Output of a DFT surrogate (not calculations):

Calculations on Ni5Ga3As3 (R3m) with ML-r2SCAN yield a Young's modulus of 115 GPa.
Calculations on IrCu8Mg2 (Imm2) with ML-r2SCAN yield a mean interband ε2 from 800 to 2500 nm of 50.8.
Calculations on Tl2GeTe3 (P21/c) with ML-r2SCAN and r2SCAN+rVV10 yield a birefringence of 0.248.
Calculations on Pd6Mg5As (P-43n) with ML-r2SCAN yield a reflectance (450 nm) of 50.4 %.
Calculations on AlRe6B3 (P63mc) with ML-r2SCAN yield a Young's modulus of 392 GPa.
Calculations on MnLaSO6 (P42nm) with ML-PBEsol+U yield a largest shear d of 20.7 pC/N.
With ML-r2SCAN, we obtain for Mg2Pd2Eu (C2/m) a hydrostatic bulk modulus of 59 GPa.
Calculations on a Ta2AlC(0001) (P63/mmc)/W2C(111) (Pbcn) stack with ML-r2SCAN+rVV10 yield a contact potential of 0.69 eV.